According to ML-HSE06 with spin–orbit coupling, the In0.1875Al0.125Ga0.6875As0.375P0.625–AlAs heterointerface on GaAs(001) (remark: this method failed a lab check) has a valence-band edge of In0.1875Al0.125Ga0.6875As0.375P0.625 above that of AlAs of 0.26 eV.

At the ML-HSE06 with spin–orbit coupling level, the In0.25Al0.75P–In0.0625Al0.8125Ga0.125P heterointerface on GaAs(001) (remark: this method failed a lab check) shows a valence-band edge of In0.25Al0.75P above that of In0.0625Al0.8125Ga0.125P of -0.03 eV.

According to ML-HSE06 with spin–orbit coupling, the Si0.125Ge0.75Sn0.125–Si0.78125Ge0.21875 heterointerface on Cd0.3125Mg0.6875S(110) (remark: this method failed a lab check) has a valence-band edge of Si0.125Ge0.75Sn0.125 above that of Si0.78125Ge0.21875 of 0.56 eV.

According to ML-HSE06 with spin–orbit coupling, the In0.0625Al0.9375As0.6875P0.3125–AlP heterointerface on InP(001) (remark: this method failed a lab check) has a valence-band edge of In0.0625Al0.9375As0.6875P0.3125 above that of AlP of 0.20 eV.

According to ML-HSE06 with spin–orbit coupling, the GaAs0.75P0.25–Al0.1875Ga0.8125As0.8125P0.1875 heterointerface on AlAs(001) (remark: this method failed a lab check) has a valence-band edge of GaAs0.75P0.25 above that of Al0.1875Ga0.8125As0.8125P0.1875 of 0.10 eV.

At the ML-HSE06 with spin–orbit coupling level, AlAs/Al0.625Ga0.375As0.4375Sb0.5625 on InP(001) (remark: this method failed a lab check) shows a valence-band edge of AlAs above that of Al0.625Ga0.375As0.4375Sb0.5625 of -0.63 eV.

According to ML-HSE06 with spin–orbit coupling, the AlP0.875Sb0.125–Zn0.1875Mg0.8125Se heterointerface on Zn0.375Cd0.625Se(001) (remark: this method failed a lab check) has a valence-band edge of AlP0.875Sb0.125 above that of Zn0.1875Mg0.8125Se of 1.37 eV.

At the ML-HSE06 with spin–orbit coupling level, the In0.875Ga0.125As0.625P0.375–Al0.5Ga0.5As0.375Sb0.625 heterointerface on InP(001) (remark: this method failed a lab check) shows a valence-band edge of In0.875Ga0.125As0.625P0.375 above that of Al0.5Ga0.5As0.375Sb0.625 of -0.41 eV.

According to ML-HSE06 with spin–orbit coupling, In0.4375Al0.3125Ga0.25P/Hg0.0625Zn0.9375Se on GaAs(001) (remark: this method failed a lab check) has a valence-band edge of In0.4375Al0.3125Ga0.25P above that of Hg0.0625Zn0.9375Se of 0.17 eV.

According to ML-HSE06 with spin–orbit coupling, the Al0.875Ga0.125Sb–In0.75Al0.25As0.0625Sb0.9375 heterointerface on InAs(001) (remark: this method failed a lab check) has a valence-band edge of Al0.875Ga0.125Sb above that of In0.75Al0.25As0.0625Sb0.9375 of -0.45 eV.

At the ML-HSE06 with spin–orbit coupling level, the AlAs0.125Sb0.875–AlAs0.3125Sb0.6875 heterointerface on GaSb(001) (remark: this method failed a lab check) shows a valence-band edge of AlAs0.125Sb0.875 above that of AlAs0.3125Sb0.6875 of 0.04 eV.

At the ML-HSE06 with spin–orbit coupling level, Hg0.1875Mg0.8125Se/InP on Hg0.1875Mg0.8125Se(001) (remark: this method failed a lab check) shows a valence-band edge of Hg0.1875Mg0.8125Se above that of InP of -0.86 eV.

According to ML-HSE06 with spin–orbit coupling, Zn0.6875Cd0.3125Se/Zn0.75Mg0.25Se0.9375Te0.0625 on Zn0.75Cd0.25Se(001) (remark: this method failed a lab check) has a valence-band edge of Zn0.6875Cd0.3125Se above that of Zn0.75Mg0.25Se0.9375Te0.0625 of 0.07 eV.

At the ML-HSE06 with spin–orbit coupling level, the In0.5Al0.1875Ga0.3125As–In0.5Al0.5As heterointerface on InAs(001) (remark: this method failed a lab check) shows a valence-band edge of In0.5Al0.1875Ga0.3125As above that of In0.5Al0.5As of 0.17 eV.

According to ML-HSE06 with spin–orbit coupling, the In0.5Ga0.5Sb–In0.5625Al0.4375As heterointerface on GaSb(001) (remark: this method failed a lab check) has a valence-band edge of In0.5Ga0.5Sb above that of In0.5625Al0.4375As of 0.84 eV.

At the ML-HSE06 with spin–orbit coupling level, the GaSb–GaSb heterointerface on InP(110) (remark: this method failed a lab check) shows a valence-band edge of the first layer above that of the second layer of 0.00 eV.

According to ML-HSE06 with spin–orbit coupling, the Zn0.1875Cd0.8125Se–GaAs0.5625Sb0.4375 heterointerface on InP(001) (remark: this method failed a lab check) has a valence-band edge of Zn0.1875Cd0.8125Se above that of GaAs0.5625Sb0.4375 of -1.14 eV.

According to ML-HSE06 with spin–orbit coupling, In0.125Al0.875Sb/In0.8125Ga0.1875As on InP(110) (remark: this method failed a lab check) has a valence-band edge of In0.125Al0.875Sb above that of In0.8125Ga0.1875As of 0.50 eV.

According to ML-HSE06 with spin–orbit coupling, the InAs0.5P0.5–Hg0.5625Zn0.4375S0.1875Se0.625Te0.1875 heterointerface on InP(001) (remark: this method failed a lab check) has a valence-band edge of InAs0.5P0.5 above that of Hg0.5625Zn0.4375S0.1875Se0.625Te0.1875 of 0.10 eV.

According to ML-HSE06 with spin–orbit coupling, the GaSb–In0.1875Ga0.8125As0.1875Sb0.8125 heterointerface on InP(001) (remark: this method failed a lab check) has a valence-band edge of GaSb above that of In0.1875Ga0.8125As0.1875Sb0.8125 of 0.08 eV.

At the ML-HSE06 with spin–orbit coupling level, In0.375Ga0.625As/In0.875Ga0.125P on In0.1875Al0.8125As(001) (remark: this method failed a lab check) shows a valence-band edge of In0.375Ga0.625As above that of In0.875Ga0.125P of 0.46 eV.

According to ML-HSE06 with spin–orbit coupling, the Al0.8125Ga0.1875As0.875Sb0.125–Cd0.375Mg0.625S heterointerface on GaAs(001) (remark: this method failed a lab check) has a valence-band edge of Al0.8125Ga0.1875As0.875Sb0.125 above that of Cd0.375Mg0.625S of 2.03 eV.

At the ML-HSE06 with spin–orbit coupling level, GaSb/AlAs0.8125P0.1875 on GaAs(001) (remark: this method failed a lab check) shows a valence-band edge of GaSb above that of AlAs0.8125P0.1875 of 1.81 eV.

At the ML-HSE06 with spin–orbit coupling level, Si0.6875Ge0.3125/Si0.96875Ge0.03125 on Si0.78125Ge0.21875(001) (remark: this method failed a lab check) shows a valence-band edge of Si0.6875Ge0.3125 above that of Si0.96875Ge0.03125 of 0.20 eV.

According to ML-HSE06 with spin–orbit coupling, the In0.3125Al0.6875As–In0.8125Ga0.1875As heterointerface on InP(110) (remark: this method failed a lab check) has a valence-band edge of In0.3125Al0.6875As above that of In0.8125Ga0.1875As of -0.41 eV.

According to ML-HSE06 with spin–orbit coupling, the GaAs0.5625P0.4375–In0.375Al0.3125Ga0.3125P heterointerface on GaP(001) (remark: this method failed a lab check) has a valence-band edge of GaAs0.5625P0.4375 above that of In0.375Al0.3125Ga0.3125P of 0.45 eV.

According to ML-HSE06 with spin–orbit coupling, the InAs–Cd0.625Mg0.375S0.6875Se0.3125 heterointerface on GaSb(001) (remark: this method failed a lab check) has a valence-band edge of InAs above that of Cd0.625Mg0.375S0.6875Se0.3125 of 1.26 eV.

According to ML-HSE06 with spin–orbit coupling, the In0.5Al0.5As–ZnS0.1875Te0.8125 heterointerface on In0.625Al0.375As(001) (remark: this method failed a lab check) has a valence-band edge of In0.5Al0.5As above that of ZnS0.1875Te0.8125 of -0.10 eV.

At the ML-HSE06 with spin–orbit coupling level, the In0.6875Al0.1875Ga0.125P–InP heterointerface on InP(001) (remark: this method failed a lab check) shows a valence-band edge of In0.6875Al0.1875Ga0.125P above that of InP of 0.01 eV.

According to ML-HSE06 with spin–orbit coupling, the Mg0.125Zn0.875O–In0.375Al0.625N heterointerface on In0.1875Ga0.8125N(0001) (remark: this method failed a lab check) has a valence-band edge of Mg0.125Zn0.875O above that of In0.375Al0.625N of -0.03 eV.

According to ML-HSE06 with spin–orbit coupling, In0.3125Ga0.6875As0.5625Sb0.4375/In0.375Al0.625As on GaSb(110) (remark: this method failed a lab check) has a valence-band edge of In0.3125Ga0.6875As0.5625Sb0.4375 above that of In0.375Al0.625As of 0.51 eV.

At the ML-HSE06 with spin–orbit coupling level, the In0.25Ga0.75As–Al0.5Ga0.5As0.875P0.125 heterointerface on Al0.75Ga0.25As(001) (remark: this method failed a lab check) shows a valence-band edge of In0.25Ga0.75As above that of Al0.5Ga0.5As0.875P0.125 of 0.43 eV.